Machine-learning estimates, not calculations

With estimated HSE, we obtain for Mg on Zn's site next to interstitial Ni in wurtzite ZnO [P63mc] (remark: shallow levels aren't counted) a (2+/+) charge transition level above the VBM of 0.91 eV. Calculations on a defect pair of a substitutional Sc atom and an interstitial vanadium atom in c-silicon with ML-estimated HSE (remark: shallow levels aren't counted) yield a (2+/+) charge transition level above the VBM of 0.04 eV.